ML-r²SCAN predicts that a neutral vacant In site in In8TeS7 (R3m, #160) (In-rich growth conditions) has a defect formation enthalpy ΔHf of 1.85 eV. ML-r2SCAN+rVV10 gives Cu2WS4 (P-42c, #112) (temperature: 300) a directionally averaged lattice thermal conductivity κl at 300 K for a monoisotopic composition (Peierls–Boltzmann equation, r2SCAN) of 6.1 W/m·K. ML-r2SCAN+rVV10 gives glassy Al0.64Ti0.36O1.68 (remark: a learned potential made the glass) an energy of formation of -3.25 eV/atom. ML-r²SCAN predicts that Cd on top of ZrO2 (remark: a learned potential made the glass) has a work per unit area to separate the interface without relaxation of 0.42 J/m^2. ML-r2SCAN+rVV10 gives glassy In0.74Ta0.17Ge0.05Al0.04O1.695 (remark: a learned potential made the glass) an energy of formation of -2.11 eV/atom. ML-r2SCAN+rVV10 predicts that glassy Ca0.31Ge0.37As0.23Sb0.09 (remark: a learned potential made the glass) has a modulus of elasticity in tension of 46.6 GPa. ML-HSE06 with spin–orbit coupling gives the In0.6875Al0.25Ga0.0625As/Al0.6875In0.3125P interface on GaAs(001) (remark: this method failed a lab check) a CBM of In0.3125Al0.6875P relative to In0.6875Al0.25Ga0.0625As of 0.25 eV. ML-r²SCAN gives amorphous Ge25Bi26Se49 (remark: a learned potential made the glass) a total dielectric constant (electronic + ionic) of 23.1. ML-r²SCAN predicts that Hf9Ti6O5 (Pmmm, #47) has an average linear thermal expansion coefficient at 300 K of 7.0 ppm/K. ML-r2SCAN+rVV10 with HSE06 band edges gives HfGeTe4(010) on a GaSb(110) substrate a VBM of HfGeTe4 relative to GaSb of -0.21 eV. ML-r2SCAN+rVV10 gives CaLaPS (R3m, #160) a me* of 0.38 m_0. ML-r2SCAN+rVV10 gives a dilute solid solution of aluminum in Bi-II a solution enthalpy referenced to the pure solute element of 0.59 eV. ML-r²SCAN predicts that a dilute solid solution of zinc in Pd has a solution enthalpy referenced to the pure solute element of -1.49 eV. ML-DD-RSH-CAM predicts that interstitial H in Ba2Nb2O7 (Cmc2_1, #36) (remark: further charges may be stable) has an ε(+/0) − Ev of 4.52 eV. ML-r²SCAN gives LuSi on AlN(0001) an energy per unit interface area of 1.83 J/m^2. ML-r²SCAN gives Er5Mg15SiS36 (P-1, #2) (remark: 4f levels left out) a predicted bandgap of 0.28 eV. ML-r²SCAN gives Sc13Zr3 (Amm2) a predicted bandgap of 0.00 eV. ML-r²SCAN gives UHf2Cu4Si4 (Immm, #71) a Drude plasma frequency of 2.34 eV. ML-r2SCAN+rVV10 predicts that the Tl(0001)/Ba3In2O6(001) interface (remark: this method failed a lab check) has a separation work of 0.60 J/m^2. ML-r2SCAN with hybrid band edges gives the B0.5Sm0.5O1.29N0.14/4H-SiC interface (remark: a learned potential made the glass; this method failed a lab check; 4f levels left out) a conduction band offset (B0.5Sm0.5O1.29N0.14 relative to 4H-SiC) of 1.13 eV. ML-r2SCAN+U predicts that FeGaSbO6 (110) (C2/c, #15) (from the bulk band edges) has an ionization potential of 7.47 eV. ML-PBEsol gives CrNi7 (Fm-3m, #225) a room-temperature resistivity of 10.2 μΩ cm. ML-HSE06 gives glassy lanthanum silicon yttrium oxynitride (Si/(La+Si+Y) = 0.45, Y/(La+Si+Y) = 0.05, N/(N+O) = 0.27) (remark: a learned potential made the glass) a predicted electronic band gap taking tail states into account of 4.19 eV. ML-r2SCAN with hybrid band edges predicts that the Be0.8Si0.2O1.03N0.11/SiGe interface (remark: a learned potential made the glass; this method failed a lab check) has a conduction band offset (Be0.8Si0.2O1.03N0.11 relative to SiGe) of 3.12 eV. ML-r2SCAN+rVV10 gives Sr2LaTlTe5 (010) (Cmc2_1, #36) (from the bulk band edges) an ionization potential of 5.48 eV. ML-r²SCAN predicts that the (10-10) surface of LaRhSb (P63/mmc) has a WF of 3.85 eV. ML-r2SCAN and r2SCAN+rVV10 gives Sr8As2Te5 (R-3m, #166) a static dielectric constant ε0 of 12.0. ML-HSE06 gives TiAl4Zn2Sn3O15 (P2_1, #4) a predicted bandgap of 1.62 eV. ML-r2SCAN+rVV10 gives CaMg2SnCl8 (I-4m2, #119) a me* of 1.44 m_0. ML-r²SCAN predicts that a neutral vacant Ba site in Ba3Mg4Nb2N8 (Ia-3, #206) (Ba-rich growth conditions) has a defect formation enthalpy ΔHf of 5.56 eV. ML-HSE06 predicts that Rb5P2Br2 (Cmce, #64) has a predicted bandgap of 0.57 eV. ML-r2SCAN on a learned potential's paths gives vanadium vacancy migration in V2Te2O9 (P2_1/c, #14) (ion charge: 3, path: the easiest) a migration energy ΔEm of 2.19 eV.